A substitutional nickel impurity at the cobalt site in cobalt(II) selenide in P6<sub>3</sub>mc, hexagonal (in the growth that favours it most) was studied in ML-r²SCAN with HSE06 band edges (remark: further charges may be stable), where its formation energy with Fermi level in mid gap equals 0.29 eV.
Within ML-r²SCAN with HSE06 band edges, c-BN(110) covered by ZrCr<sub>2</sub> (remark: this method failed a lab check) is found to have an electron barrier of 3.05 eV.
Ba<sub>2</sub>(CN<sub>2</sub>)I<sub>2</sub> in C2/m, monoclinic was studied in ML-r²SCAN+rVV10, where its estimated band gap equals 4.24 eV.
the In<sub>x</sub>Al<sub>1−x</sub>As (x = 0.6875)–CdSe heterointerface, pseudomorphic on MgSe(001) was studied in ML-HSE06 + spin-orbit coupling (remark: this method failed a lab check), where its electron barrier from the first layer into the second equals -0.34 eV.
TiN(001) on SrMoO<sub>4</sub>(112) was studied in ML-r²SCAN+rVV10 with HSE06 band edges, where its electron barrier equals 0.49 eV.
Within ML-r²SCAN with HSE06's shift, amorphous Ge46S29Se25 (remark: a learned potential made the glass; this method failed a lab check) is found to have an estimated Tauc gap of 1.13 eV.
Pd14InAl in P4/mmm was studied in ML-DFT (r2SCAN), where its estimated band gap equals 0.00 eV.
K<sub>3</sub>LaBi<sub>2</sub>Te<sub>6</sub> in P2<sub>1</sub>, monoclinic was studied in ML-DFT (r2SCAN) (remark: without LO-TO splitting), where its highest zone-center phonon frequency equals 151 cm-1.
Pt(001) on LaAlO<sub>3</sub>(10−14) was studied in ML-r²SCAN+rVV10 (remark: this method failed a lab check), where its work of separation equals 1.52 J/m².
Within ML-hybrid DFT (HSE06), non-crystalline 69.6SiO<sub>2</sub>–21.7Al<sub>2</sub>O<sub>3</sub>–6.2TiO<sub>2</sub>–2.5La<sub>2</sub>O<sub>3</sub> (mol%) (remark: a learned potential made the glass) is found to have an estimated gap with tail states of 4.81 eV.
Within ML-r²SCAN+rVV10 with HSE06 band edges, orthorhombic PtGe<sub>2</sub>(101) on top of cubic NaCl(100) (remark: this method failed a lab check) is found to have an electron barrier of 2.98 eV.
Within ML-r²SCAN+rVV10, Ag<sub>12</sub>Te<sub>19</sub>Au<sub>16</sub>Se (110) in P2<sub>1</sub>, monoclinic is found to have a surface energy of 0.42 J/m2.
Y<sub>11</sub>Al<sub>7</sub>CuRh<sub>7</sub>Au<sub>3</sub> in R-3, rhombohedral was studied in ML-DFT (r2SCAN), where its plasma frequency equals 2.49 eV.
non-crystalline Al<sub>0.91</sub>Si<sub>0.09</sub>O<sub>1.367</sub>N<sub>0.119</sub> was studied in ML-r²SCAN+rVV10 (remark: a learned potential made the glass), where its Young's modulus equals 162 GPa.
non-crystalline Sb<sub>29</sub>B<sub>6</sub>Te<sub>65</sub> was studied in ML-r²SCAN with HSE06's shift (remark: a learned potential made the glass; this method failed a lab check), where its estimated Tauc gap equals 0.71 eV.
LiHg<sub>6</sub>Pt<sub>9</sub>Se<sub>8</sub> in P-3m1, trigonal was studied in ML-r²SCAN+rVV10, where its bulk modulus equals 70 GPa.
A neutral O vacancy in V4Mo2O13 in C2/m (O-rich) was studied in ML-r²SCAN+U, where its formation energy equals 2.91 eV.
Within ML-DFT (r2SCAN), non-crystalline Al<sub>15</sub>Sb<sub>15</sub>Se<sub>70</sub> (remark: a learned potential made the glass) is found to have a static dielectric constant of 15.3.
Y2IrPdC in P6/mmm was studied in ML-DFT (r2SCAN), where its formation energy equals -0.73 eV/atom.
Within ML-DFT (r2SCAN), Fe<sub>3</sub>Rh<sub>4</sub> (116) in I4/mmm, tetragonal is found to have a work function of 4.64 eV.
Li<sub>2</sub>BeC<sub>3</sub> in Pmma, orthorhombic was studied in ML-DFT (r2SCAN), where its shear modulus equals 104 GPa.
Within ML-DFT (r2SCAN), amorphous Si39Al36Y25 oxide (remark: a learned potential made the glass) is found to have a static dielectric constant of 8.6.
Within ML-DFT (r2SCAN), F in hcp Co at 600 K is found to have a free energy of segregation to grain boundaries of -1.13 eV.
Pca21 ZrO2(100) on P21/c As2Se3(010) was studied in ML-r²SCAN+rVV10 with HSE06 band edges, where its valence offset (film less substrate) equals -2.34 eV.
Within ML-r²SCAN+rVV10, monolayer MoSi<sub>2</sub>N<sub>4</sub> supported on Bi(0001) is found to have a unrelaxed work of separation of 0.24 J/m².
tetragonal NdOBr(001) on top of trigonal La<sub>2</sub>O<sub>3</sub>(0001) was studied in ML-r²SCAN+rVV10 with HSE06 band edges (remark: 4f levels left out), where its valence offset (film less substrate) equals -1.47 eV.
Within ML-DFT (r2SCAN), Pb<sub>2</sub>TeO<sub>6</sub> in P-31c, trigonal is found to have an electronic permittivity of 5.03.
Mg<sub>2</sub>ZrNi<sub>9</sub> in R-3m, rhombohedral was studied in ML-DFT (r2SCAN), where its phonon-limited resistivity at 300 K equals 20.1 μΩ cm.
Cs<sub>4</sub>Fe<sub>2</sub>O<sub>5</sub> (010) in C2/c, monoclinic (from the bulk band edges) was studied in ML-hybrid DFT (HSE06), where its ionization energy equals 3.44 eV.
Within ML-r²SCAN+U, with HSE06's ε∞, perovskite dysprosium indate is found to have a static dielectric constant of 26.1.
Cs4MgBi2 in R-3m was studied in ML-DFT (r2SCAN) (remark: without LO-TO splitting), where its highest zone-center phonon frequency equals 303 cm-1.
Within ML-DFT (r2SCAN), a dilute Zr solute in Ti in P63/mmc is found to have a heat of solution from its element of 0.32 eV.